{"formula": "HgMoAsPSe2", "sg": "#156", "case": "phosphorus vacancy", "xc": "ML-r2SCAN with HSE06 band edges", "remark": "further charges may be stable", "(0/1-) CTL above the VBM [eV]": 0.63}
{"formula": "ZnSnO3", "sg": "#148", "case": "nitrogen-on-oxygen substitution", "xc": "ML-HSE06", "remark": "further charges may be stable", "(0/1-) CTL above the VBM [eV]": 2.22}
{"formula": "Sr3(BO3)P", "sg": "#194", "case": "magnesium-on-strontium substitution", "xc": "ML-DD-RSH-CAM", "remark": "further charges may be stable", "(0/1-) CTL above the VBM [eV]": 3.38}
{"formula": "Sr4Bi3F17", "sg": "#1", "case": "antisite bismuth on the fluorine sublattice", "xc": "ML-HSE06", "remark": "further charges may be stable", "(0/1-) CTL above the VBM [eV]": 4.23}
{"formula": "Na2BeF4", "sg": "P21/c", "case": "interstitial F", "xc": "ML-HSE06", "remark": "further charges may be stable", "(0/1-) CTL above the VBM [eV]": 2.66}
{"formula": "CdSnBr6", "sg": "#148", "case": "gold-on-cadmium substitution", "xc": "ML-r2SCAN with HSE06 band edges", "remark": "further charges may be stable", "(0/1-) CTL above the VBM [eV]": 1.88}
{"formula": "BaCuScTe2Se", "sg": "#63", "case": "nitrogen-on-selenium substitution", "xc": "ML-r2SCAN+rVV10 with HSE06 band edges", "remark": "further charges may be stable", "(0/1-) CTL above the VBM [eV]": 0.00}
{"formula": "Ca6Pb2NH", "sg": "#225", "case": "calcium vacancy", "xc": "ML-HSE06", "remark": "further charges may be stable", "(0/1-) CTL above the VBM [eV]": 0.00}
{"formula": "CoAs3", "sg": "#204", "case": "tin-on-arsenic substitution", "xc": "ML-HSE06", "remark": "further charges may be stable", "(0/1-) CTL above the VBM [eV]": 0.00}
{"formula": "Ca2Hf4O9F2", "sg": "#12", "case": "antisite oxygen on the fluorine sublattice", "xc": "ML-HSE06", "remark": "further charges may be stable", "(0/1-) CTL above the VBM [eV]": 1.22}
{"formula": "InSb", "sg": "P63mc", "case": "Ge on Sb's site", "xc": "ML-HSE06", "remark": "further charges may be stable", "(0/1-) CTL above the VBM [eV]": 0.02}
{"formula": "cation-ordered wurtzite Zn3WN4", "case": "lithium-on-zinc substitution", "xc": "ML-r2SCAN with HSE06 band edges", "remark": "further charges may be stable", "(0/1-) CTL above the VBM [eV]": 0.22}
{"formula": "BeB13C2", "sg": "#38", "case": "beryllium vacancy", "xc": "ML-r2SCAN with HSE06 band edges", "remark": "further charges may be stable", "(0/1-) CTL above the VBM [eV]": 0.77}
{"formula": "EuTaO4", "sg": "#11", "case": "tantalum vacancy", "xc": "ML-HSE06", "remark": "further charges may be stable", "(0/1-) CTL above the VBM [eV]": 1.50}
{"formula": "CdGeAsP", "sg": "#24", "case": "silver-on-cadmium substitution", "xc": "ML-DD-RSH-CAM", "remark": "further charges may be stable", "(0/1-) CTL above the VBM [eV]": 0.03}
{"formula": "Sb2O5", "sg": "#4", "case": "oxygen vacancy", "xc": "ML-r2SCAN with HSE06 band edges", "remark": "further charges may be stable", "(0/1-) CTL above the VBM [eV]": 2.62}
{"formula": "Cu2MoO4", "sg": "#70", "case": "niobium-on-molybdenum substitution", "xc": "ML-r2SCAN with HSE06 band edges", "remark": "further charges may be stable", "(0/1-) CTL above the VBM [eV]": 0.69}
{"formula": "CuGa3As2Se2", "sg": "P-4m2", "case": "C on As's site", "xc": "ML-r2SCAN with HSE06 band edges", "remark": "further charges may be stable", "(0/1-) CTL above the VBM [eV]": 0.04}
{"formula": "CdHg3SeS3", "sg": "#5", "case": "lithium-on-mercury substitution", "xc": "ML-r2SCAN+rVV10 with HSE06 band edges", "remark": "further charges may be stable", "(0/1-) CTL above the VBM [eV]": 0.05}
{"formula": "hexagonal Al4SiC4", "case": "bismuth-on-silicon substitution", "xc": "ML-HSE06", "remark": "further charges may be stable", "(0/1-) CTL above the VBM [eV]": 1.51}
{"formula": "Ba4C7", "sg": "#14", "case": "barium vacancy", "xc": "ML-r2SCAN with HSE06 band edges", "remark": "further charges may be stable", "(0/1-) CTL above the VBM [eV]": 0.29}
{"formula": "Mg2ZnO3", "sg": "#36", "case": "nitrogen-on-oxygen substitution", "xc": "ML-HSE06", "remark": "further charges may be stable", "(0/1-) CTL above the VBM [eV]": 2.43}
{"formula": "MgHgTe2", "sg": "F-43m", "case": "I on Te's site", "xc": "ML-HSE06", "remark": "further charges may be stable", "(0/1-) CTL above the VBM [eV]": 1.43}
{"formula": "AgAl3As2Se2", "sg": "#115", "case": "carbon-on-arsenic substitution", "xc": "ML-r2SCAN with HSE06 band edges", "remark": "further charges may be stable", "(0/1-) CTL above the VBM [eV]": 0.12}
{"formula": "NdMoO4Cl", "sg": "#2", "case": "selenium-on-chlorine substitution", "xc": "ML-HSE06", "remark": "further charges may be stable; 4f levels left out", "(0/1-) CTL above the VBM [eV]": 2.46}
{"formula": "Ba3SrAgAuO6", "sg": "#63", "case": "lithium-on-strontium substitution", "xc": "ML-r2SCAN with HSE06 band edges", "remark": "further charges may be stable", "(0/1-) CTL above the VBM [eV]": 0.45}
{"formula": "Mg7Cd3Te9S", "sg": "Cc", "case": "Li on Mg's site", "xc": "ML-r2SCAN+rVV10 with HSE06 band edges", "remark": "further charges may be stable", "(0/1-) CTL above the VBM [eV]": 0.49}
{"formula": "HfSnO4", "sg": "#141", "case": "vanadium-on-hafnium substitution", "xc": "ML-r2SCAN", "remark": "further charges may be stable", "(0/1-) CTL above the VBM [eV]": 2.95}
{"formula": "MoSe2", "sg": "#160", "case": "tantalum-on-molybdenum substitution", "xc": "ML-r2SCAN+rVV10 with HSE06 band edges", "remark": "further charges may be stable", "(0/1-) CTL above the VBM [eV]": 0.06}
{"formula": "Mg2Si2AsP3", "sg": "#5", "case": "boron-on-silicon substitution", "xc": "ML-HSE06", "remark": "further charges may be stable", "(0/1-) CTL above the VBM [eV]": 0.26}
{"formula": "Cd2ZnTe3", "sg": "#9", "case": "lithium-on-zinc substitution", "xc": "ML-r2SCAN+rVV10 with HSE06 band edges", "remark": "further charges may be stable", "(0/1-) CTL above the VBM [eV]": 0.03}
{"formula": "Zn5Te4S", "sg": "Imm2", "case": "Ca on Zn's site", "xc": "ML-HSE06", "remark": "further charges may be stable", "(0/1-) CTL above the VBM [eV]": 2.16}